# Surrogate-model predictions for known or invented materials (not calculations)

Rh(001) on Si-ended La2SiO5(010) (X1 oxyorthosilicate structure)
functional: ML-r2SCAN+rVV10 with HSE06 band edges
Schottky barrier Φn: 2.71 eV

Sc5HfZr2 (No. 55)
functional: ML-r2SCAN
electron-phonon resistivity at 300 K: 112 micro-ohm cm